Estimated by a model fitted to DFT

crystal & space group & system & method & remark & result \\
\hline
zinc blende AlAs & - & interstitial Cd diffusion, net charge 0 & estimated r2SCAN meta-GGA & - & migration barrier 0.91 eV \\
monoclinic HfO$_{2}$ & - & (Re$_{Hf}$–Sn$_{Hf}$) defect complex & ML-predicted HSE06 hybrid DFT & - & pairing energy (Re$_{Hf}^{-}$ + Sn$_{Hf}^{2-}$ → (Re$_{Hf}$–Sn$_{Hf}$)$^{3-}$, positive if bound) -0.19 eV \\
tetragonal O4 Si1 Zr1 & I4$_{1}$/amd, No. 141 & (Ag$_{Zr}$–V$_{O}$) defect complex & surrogate HSE06 hybrid DFT & shallow levels aren't counted & (-/3-) charge transition level above the VBM 4.32 eV \\
h-BN & - & (Sr$_{B}$–Y$_{B}$) defect complex & ML-predicted HSE06 hybrid DFT & - & pairing energy (Sr$_{B}^{-}$ + Y$_{B}^{-}$ → (Sr$_{B}$–Y$_{B}$)$^{2-}$, positive if bound) 0.75 eV \\
rutile TiO2 & P42/mnm & interstitial C next to interstitial Na & ML-estimated HSE06 hybrid DFT & shallow levels aren't counted & (+/0) charge transition level above the VBM 2.93 eV \\
hexagonal La$_{2}$O$_{3}$ & P$\bar{3}$m1, No. 164 & (C$_{O}$–In$_{La}$) defect complex & ML-predicted HSE06 hybrid DFT & shallow levels aren't counted & (0/-) charge transition level below the CBM 2.09 eV \\
monoclinic Ga$_{2}$O$_{3}$ & - & (Ag$_{Ga}$–As$_{O}$) defect complex & estimated HSE06 hybrid DFT & shallow levels aren't counted & (4+/3+) charge transition level above the VBM 1.22 eV \\
Y3Al5O12 & Ia-3d & Mo migration by the interstitial mechanism, garnet, charge +3 & surrogate r2SCAN meta-GGA & - & migration barrier 1.36 eV \\
SiC & P63mc & Zr migration by the vacancy mechanism, 4H, on Si's site, paired with a vacancy of Si, charge +1 & ML-estimated r2SCAN meta-GGA & - & migration barrier 5.45 eV \\
wurtzite AlN & P6$_{3}$mc, No. 186 & (Hf$_{Al}$–Sn$_{Al}$) defect complex & ML-HSE06 hybrid DFT & - & pairing energy (neutral pair from neutral constituents, positive if bound) 1.74 eV \\
α-quartz GeO$_{2}$ & - & interstitial C diffusion, doubly negative & ML-predicted HSE06 hybrid DFT & - & migration barrier 1.83 eV \\
wurtzite ZnO & P63mc & Ti on Zn's site next to interstitial Ni & ML-estimated HSE06 hybrid DFT & - & pairing energy (Ti$_{Zn}^{+}$ + Ni$_{i}^{+}$ → (Ti$_{Zn}$–Ni$_{i}$)$^{2+}$, positive if bound) -0.02 eV \\
low quartz (SiO$_{2}$) & - & (F$_{O}$–K$_{i}$) defect complex & ML-predicted HSE06 hybrid DFT & - & pairing energy (F$_{O}^{-}$ + K$_{i}^{+}$ → (F$_{O}$–K$_{i}$)$^{0}$, positive if bound) 1.78 eV \\
monoclinic ZrO$_{2}$ & - & (In$_{Zr}$–Na$_{i}$) defect complex & ML-predicted HSE06 hybrid DFT & - & pairing energy (Fermi level at the host's own trapped hole's level, positive if bound) 0.03 eV \\
c-Si & - & (Co$_{i}$–Na$_{i}$) defect complex & ML-estimated HSE06 hybrid DFT & - & pairing energy (Co$_{i}^{0}$ + Na$_{i}^{+}$ → (Co$_{i}$–Na$_{i}$)$^{+}$, positive if bound) 0.11 eV \\
cubic GaAs & - & (Mg$_{Ga}$–Co$_{i}$) defect complex & estimated HSE06 hybrid DFT & - & pairing energy (Mg$_{Ga}^{-}$ + Co$_{i}^{+}$ → (Mg$_{Ga}$–Co$_{i}$)$^{0}$, positive if bound) 0.47 eV \\
zinc blende InP & - & (Al$_{In}$–Sn$_{In}$) defect complex & estimated HSE06 hybrid DFT & - & pairing energy (neutral pair from neutral constituents, positive if bound) -0.02 eV \\
orthorhombic YF$_{3}$ & - & interstitial N diffusion, triply positive & surrogate r2SCAN meta-GGA & - & migration barrier 1.04 eV \\
Cu2O & Pn-3m & As on Cu's site next to Be on Cu's site & ML-predicted HSE06 hybrid DFT & shallow levels aren't counted & (+/0) charge transition level above the VBM 1.62 eV \\
tetragonal SnO & - & interstitial Mg diffusion, doubly positive & ML-r2SCAN meta-GGA & - & migration barrier 0.69 eV \\
2H-WSe$_{2}$ & P6$_{3}$/mmc, No. 194 & (C$_{i}$–H$_{i}$) defect complex & ML-predicted HSE06 hybrid DFT & - & pairing energy (C$_{i}^{-}$ + H$_{i}^{0}$ → (C$_{i}$–H$_{i}$)$^{-}$, positive if bound) 2.04 eV \\
cubic Te1 Zn1 & F$\bar{4}$3m, No. 216 & (Ag$_{Zn}$–Zr$_{Zn}$) defect complex & ML-estimated HSE06 hybrid DFT & - & pairing energy (neutral pair from neutral constituents, positive if bound) 1.36 eV \\
wurtzite GaN & P6$_{3}$mc, No. 186 & (Ca$_{Ga}$–Ga$_{N}$) defect complex & estimated HSE06 hybrid DFT & shallow levels aren't counted & (0/-) charge transition level below the CBM 0.61 eV \\
ordered zinc blende InGaAs$_{2}$ & - & interstitial Co diffusion, doubly positive & ML-r2SCAN meta-GGA & - & migration barrier 0.43 eV \\
diamond-cubic Ge & - & interstitial K diffusion, singly positive & ML-r2SCAN meta-GGA & - & migration barrier 1.34 eV \\
Al2O3 & R-3c & P migration by the interstitial mechanism, corundum, charge +1 & surrogate r2SCAN meta-GGA & - & migration barrier 2.06 eV \\
diamond (C) & - & (W$_{C}$–F$_{i}$) defect complex & ML-predicted HSE06 hybrid DFT & shallow levels aren't counted & acceptor ionization energy (0/-) 4.46 eV \\
WC-type TaN & - & migration of the Mo$_{N}$–V$_{N}$ pair & ML-predicted r2SCAN meta-GGA & - & migration barrier 4.55 eV \\
bcc Nb & - & migration of the Br$_{Nb}$–V$_{Nb}$ pair & surrogate r2SCAN meta-GGA & - & migration barrier 1.1 eV \\
In2O3 & Ia-3 & Ga migration by the vacancy mechanism, bixbyite, on In's site, paired with a vacancy of In, charge -3 & ML-predicted r2SCAN meta-GGA & - & migration barrier 2.12 eV \\